ML estimates for known or invented materials.

single-layer SnSe₂/Au (100) | ML-r2SCAN+rVV10 with HSE06 band edges (remark: this method failed a lab check) | Schottky barrier to the conduction band: 0.0 eV
monolayer PtSe2 on Rh(110) | ML-r2SCAN+rVV10 with HSE06 band edges (remark: this method failed a lab check) | Schottky barrier to the conduction band: 1.1 eV
single-layer WSSe (Se side down)/Al (111) | ML-r2SCAN+rVV10 with HSE06 band edges (remark: this method failed a lab check) | Schottky barrier to the conduction band: 0.9 eV
monolayer MoSSe (S side down) on Au(111) | ML-r2SCAN+rVV10 with HSE06 band edges (remark: this method failed a lab check) | Schottky barrier to the conduction band: 0.4 eV
single-layer WSe₂/NiTe₂ | ML-r2SCAN+rVV10 with HSE06 band edges (remark: this method failed a lab check) | Schottky barrier to the conduction band: 1.1 eV
single-layer ZrS₃/Nb₂CS₂ | ML-r2SCAN+rVV10 with HSE06 band edges (remark: this method failed a lab check) | Schottky barrier to the conduction band: 1.0 eV
single-layer PtSe₂/Al (111) | ML-r2SCAN+rVV10 with HSE06 band edges (remark: this method failed a lab check) | Schottky barrier to the conduction band: 0.8 eV
monolayer Bi2Se3 on ZrSiS | ML-r2SCAN+rVV10 with HSE06 band edges (remark: this method failed a lab check) | Schottky barrier to the conduction band: -0.5 eV